Please note that all values here are machine-learned estimates of the indicated method's results, not actual calculations or measurements. Some random noise has been added.

For substitutional Pt on the B site immediately neighbouring one Hf atom in an interstitial position in cubic BN, estimated HSE06 gives the pair stabilization energy (energy saved by combining two neutral defects into a neutral complex) as 2.48 eV.
Question: For As occupying one Si site at the Si(111) face beneath a layer of Li (remark: an idealized interface), what is the bulk-to-interface segregation energy in estimated r2SCAN? Answer: -1.4 eV.
Question: For the nearest-neighbour pair of N on the O sublattice and Y substituting for Si in ZrSiO4, what is the pair binding strength (energy by which the neutral pair lies below its separate neutral constituents) in estimated HSE06? Answer: about 1.62 eV.
Modelling wurtzite ZnO containing Nb at an interstitial site and vanadium at an interstitial site as nearest neighbours with estimated HSE06, one finds that the binding energy (cost of moving the two defects far apart, all species neutral) is about 1.0 eV.
The estimated r2SCAN number for the interface segregation energy (referenced to the dopant inside the semiconductor, negative if the best interface site attracts it) of the Sr/Si(001) heterointerface hosting one Mo atom in an interstitial position (remark: an idealized interface) is -1.8 eV.
Estimated HSE06 | a single BeCV defect in Ge (Fd-3m) | total binding energy (neutral cluster relative to all its separate neutral parts, positive if bound) | about 0.75 eV
For a system consisting of one Li atom in an interstitial position and one Ti atom in an interstitial position side by side in AlAs (F-43m), the estimated HSE06 neutral-pair binding energy (positive when the pair is more stable than its separate neutral parts) is 0.47 eV.
For SiGe, ordered as zinc blende (the real alloy is random) containing one F atom in place of a host Ge atom and Zr at an interstitial site as nearest neighbours, the estimated HSE06 binding energy (energy released when two neutral defects form a neutral pair) is about 2.9 eV.
Result for the nearest-neighbour pair of one Nb atom in an interstitial position and a single Ta interstitial in cubic BN, estimated HSE06 level, binding energy (neutral pair relative to its separate neutral parts, positive if bound): 3.4 eV.
For the IrSi (MnP type)/Si(110) heterointerface hosting Bi occupying one Si site (remark: an idealized interface), the best-site segregation energy (interface minus semiconductor interior) expected from estimated r2SCAN is -0.8 eV.
The estimated r2SCAN interfacial segregation energy (energy at the preferred interface site, taking the semiconductor interior as zero) for amorphous Ga0.7La0.3O1.5 on Si(001) with the Mn_i defect at the interface (remark: an idealized interface; a learned potential made the glass) is 0.13 eV.
